ML-r2SCAN+rVV10 gives orthorhombic C$_3$H$_{10}$Mn$_2$N$_2$Se$_2$ (Cmc2$_1$, No. 36) an estimated band gap of 2.60 eV.
ML-r²SCAN gives trigonal Rh$_3$Al$_6$YLa$_2$ (P-31m, No. 162) an estimated band gap of 0.00 eV.
ML-r2SCAN+U+rVV10 gives monoclinic LiHo$_2$CoSi$_3$Ni$_6$O$_{18}$ (P2$_1$/c, No. 14) (remark: 4f levels left out) an estimated band gap of 0.37 eV.
ML-r²SCAN gives monoclinic Sc$_2$BiCu$_3$S$_6$ (C2/m, No. 12) an estimated band gap of 1.26 eV.
ML-r²SCAN gives tetragonal Th$_3$Mg$_2$Zn$_2$Si$_3$AgPb$_3$ (P4mm, No. 99) an estimated band gap of 0.00 eV.
ML-r²SCAN predicts that RhInNi2O6 (R3, No. 146) has an estimated band gap of 0.00 eV.
ML-r²SCAN predicts that tetragonal lead zirconium oxide (I-4, No. 82) has an estimated band gap of 3.17 eV.
ML-r²SCAN predicts that NiPtHf2 (P21/m) has an estimated band gap of 0.00 eV.
ML-r2SCAN+rVV10 gives Bi6Mn2OGe (P21) an estimated band gap of 0.00 eV.
ML-r²SCAN gives orthorhombic Al$_2$ZrSc (Amm2, No. 38) an estimated band gap of 0.00 eV.
ML-r²SCAN predicts that hexagonal OsNbP (P-62m, No. 189) has an estimated band gap of 0.00 eV.
ML-r²SCAN gives cubic Rh$_3$CrTe$_4$ (P-43m, No. 215) an estimated band gap of 0.00 eV.